Properties predicted by machine learning for real and hypothetical materials (not simulated directly):

ML-r2SCAN run on Mn2AlCo7Pt4 (Cmmm) finished: D(EF) = 0.521 per eV per atom
ML-r2SCAN run on LaRhAl2 (Cmcm) finished: D(EF) = 0.521 per eV per atom
ML-r2SCAN run on Co2CsS2 (I4/mmm, tetragonal) finished: D(EF) = 0.435 per eV per atom
ML-r2SCAN run on PdNiMg12Y2 (P-6m2, hexagonal) finished: D(EF) = 0.600 per eV per atom
ML-r2SCAN run on AlNbMn2B8 (P6/mmm, hexagonal) finished: D(EF) = 0.201 per eV per atom
ML-r2SCAN run on TiZr3C2N2 (R-3m, rhombohedral) finished: D(EF) = 0.285 per eV per atom
ML-r2SCAN run on In4Cu2CrLa (R-3m, rhombohedral) finished: D(EF) = 0.326 per eV per atom
ML-r2SCAN run on Cu4Au3Zr2 (C2/m, monoclinic) finished: D(EF) = 0.396 per eV per atom